Values estimated by a neural network for known or invented materials:

Compound & Symmetry & Case & Method & Remark & Donor level (+/0) above E$_v$ [eV] \\
\hline
CuCo$_2$Si$_6$P$_9$ & Cmc2$_1$, no. 36 & phosphorus vacancy defect ($\mathrm{Vac_{P}}$) & ML-DD-RSH-CAM & further charges may be stable & 0.43 \\
InCdAsS & R3m, no. 160 & interstitial hydrogen ($\mathrm{H_{i}}$) & ML-r2SCAN+rVV10 with HSE06 band edges & further charges may be stable & 0.91 \\
magnesium cadmium sulfide (Mg$_4$CdS$_5$) & I$\bar{4}$m2, no. 119 & chromium substitutional on magnesium ($\mathrm{Cr_{Mg}}$) & ML-HSE06 & further charges may be stable & 1.23 \\
zinc metaphosphate (ZnP$_2$O$_6$) & Pbcn, no. 60 & phosphorus vacancy defect ($\mathrm{Vac_{P}}$) & ML-HSE06 & further charges may be stable & 1.80 \\
TiRuS3 & R-3 & Ru on Ti's site & ML-HSE06 & further charges may be stable & 0.31 \\
Ge$_2$TeSe & Pm, no. 6 & antimony substitutional on germanium ($\mathrm{Sb_{Ge}}$) & ML-HSE06 & further charges may be stable & 0.22 \\
radium hafnium sulfide (RaHfS$_3$) & Pnma, no. 62 & sulfur on the hafnium site ($\mathrm{S_{Hf}}$) & ML-r2SCAN with HSE06 band edges & further charges may be stable & 0.67 \\
CaB$_2$C$_2$ & I4/mcm, no. 140 & silicon substitutional on boron ($\mathrm{Si_{B}}$) & ML-DD-RSH-CAM & further charges may be stable & 0.96 \\